ML-r2SCAN meta-GGA gives LaCu3HgO7 [P1, no. 1] an E_f of -1.2 eV per atom.
ML-r2SCAN+rVV10 with HSE06 band edges predicts that C15 MgCu2(111) on rhombohedral AgScO2(01-12) (remark: this method failed a lab check) has an electron barrier height of 1.0 eV.
ML-r2SCAN meta-GGA gives a (011) slab of Au3Si4 [Pnma, no. 62] an adsorption energy E_ads of S at the r2SCAN level of -1.2 eV.
ML-r2SCAN meta-GGA gives a film of Cu3Au on ZrO2, with 4.5 O/nm² at the interface (remark: a learned potential made the glass) a work of separation with slabs frozen at the interface geometry of 2.8 J m⁻².
ML-r2SCAN+rVV10 predicts that K2MgTe4 [I-42d, no. 122] has a hole effective mass of 1.4 m_0.
ML-r2SCAN+rVV10 predicts that trigonal La2O2S(01-11) on trigonal Te(10-10) (remark: this method failed a lab check) has a work of interfacial separation of 0.3 J m⁻².
ML-r2SCAN+rVV10 with HSE06 band edges gives L12 HfIr3(100) on cubic RbGeI3(110) (remark: this method failed a lab check) an electron barrier height of 0.8 eV.
ML-r2SCAN+rVV10 gives half-Heusler YNiSb(110) on rhombohedral Ga2O3(01-12) (remark: this method failed a lab check) a work of interfacial separation of 1.7 J m⁻².
ML-r2SCAN with HSE06 band edges predicts that GdSi on O-terminated diamond(110) (remark: this method failed a lab check; 4f levels left out) has an electron barrier height of 2.4 eV.
ML-r2SCAN meta-GGA gives Zn11Cu2Ru2Rh [Pmna, no. 53] a predicted bandgap of 0.0 eV.
ML-r2SCAN+rVV10 predicts that Ti2Te3S3 [Pm, no. 6] has a plasma frequency of 2.4 eV.
ML-r2SCAN with HSE06 band edges gives NbRh3 on 6H-SiC(0001) (remark: this method failed a lab check) an electron barrier height of 1.5 eV.
ML-r2SCAN+rVV10 predicts that C6H8CdCl2N2 [P-4, no. 81] has a predicted bandgap of 4.4 eV.
ML-r2SCAN+D3 predicts that melt-quenched amorphous As36Te34Se12Sb10Ge8 (remark: a learned potential made the glass) has an energy of formation of 0.1 eV per atom.
ML-r2SCAN meta-GGA gives Rb2Pb3O6 [C2/m, no. 12] a hole effective mass of 2.9 m_0.
ML-r2SCAN+rVV10 gives a stack of two GaTeS monolayers (remark: this method failed a lab check) an interlayer separation energy of 0.30 J m⁻².
ML-r2SCAN meta-GGA gives a (112) slab of Ca5Ge2N6 [C2/c, no. 15] a surface formation energy of 1.1 J m⁻².
ML-r2SCAN meta-GGA gives a film of TiV on Al2O3 (remark: a learned potential made the glass; this method failed a lab check) an effective gate work function φm,eff of 3.7 eV.
ML-r2SCAN+rVV10 gives Ca3YP8 [R3m, no. 160] a predicted bandgap of 0.0 eV.
ML-r2SCAN meta-GGA gives NaY2InS4 [R-3m, no. 166] (temperature: 300) an average lattice thermal conductivity κL at 300 K without isotope scattering (Boltzmann transport equation, r2SCAN) of 1.7 W m⁻¹ K⁻¹.
an ML model of a dielectric-dependent hybrid + SOC gives the CaxPb1−xSnO3 (x = 0.5)/BaZrO3 interface on a (001) SrSnO3 substrate (remark: this method failed a lab check) a conduction band offset of BaZrO3 with respect to Ca0.5Pb0.5SnO3 of 1.0 eV.
ML-r2SCAN meta-GGA gives tetragonal Y2Ge2O7 (at 300 kelvin) a lattice thermal conductivity κ_pure of isotopically pure material of 5 W m⁻¹ K⁻¹.
ML-r2SCAN+rVV10 predicts that Cs8Zn2GaSb5 [P21/m] has a bulk modulus B of 14 GPa.
ML-r2SCAN+rVV10 predicts that tetragonal ZrO2(100) on cubic GeTe(100) (remark: this method failed a lab check) has a work of interfacial separation of 0.8 J m⁻².